compound	space group	method	plasma energy ħω_p [eV]
MgCu2Ga4	C2/m	ML-r²SCAN	6.8
Pd2Cu13	P-1	ML-r²SCAN	6.8
TbAsS	Pnma	ML-r²SCAN	1.3
Hf2Zr13Sc13Ti2	I-43m	ML-r²SCAN	1.9
Tb2MnGa6	Fm-3m	ML-r²SCAN	4.3
Sc8InS4	P42/nmc	ML-r²SCAN	2.0
ordered Hf1.5Ti1.5Ga3CoIr	P3m1	ML-r²SCAN	1.3
AuAgMn2	Cm	ML-r²SCAN	4.3